Surrogate-model predictions

Task: estimate the ML-predicted HSE06 result for the Fe interstitial paired with a vanadium atom occupying a Si lattice site in 4H-carborundum (remark: shallow levels aren't counted).
Answer: (+2/+1) CTL above the VBM 0.45 eV

Q: What does surrogate hybrid DFT (HSE06) give for interstitial copper next to interstitial vanadium in alpha-quartz SiO2 (remark: shallow levels aren't counted)?
A: The (2+/1+) charge transition level above the VBM is 3.61 eV.

Task: estimate the ML-HSE06 result for one Lu atom in place of a host Ga atom immediately neighbouring an interstitial N atom in zinc-blende GaSb.
Answer: defect-pair binding energy for Lu_Ga(0) + N_i(+1) → Lu_Ga–N_i(+1) 0.3 eV

Q: What does ML-HSE06 give for S on N's site next to interstitial Co in wurtzite AlN (remark: shallow levels aren't counted)?
A: The (+2/+1) level measured from the valence band maximum is 3.77 eV.

Q: What does estimated HSE06 give for the Se_O-Ti_Al pair in α-Al2O3 (remark: shallow levels aren't counted)?
A: The +1/0 level relative to the VBM is 4.2 eV.

Task: estimate the ML-predicted HSE06 result for Ba on Al's site next to interstitial Al in cubic AlAs (remark: shallow levels aren't counted).
Answer: transition level for +2/0 relative to the VBM 1.41 eV

Q: What does ML-predicted HSE06 give for a complex of the Co interstitial and the Y_Hf substitutional defect at nearest-neighbour separation in polar orthorhombic HfO2 (remark: shallow levels aren't counted)?
A: The ε(-3/-4) measured down from the conduction band edge is 0.1 eV.

Q: What does ML-predicted HSE06 give for the Al_Hf-V_Hf complex in HfZrO4 in Pc (an ordered alloy)?
A: The binding energy (positive if they attract) (Al_Hf(0) + v_Hf(0) → Al_Hf–v_Hf(0)) is 1.15 eV.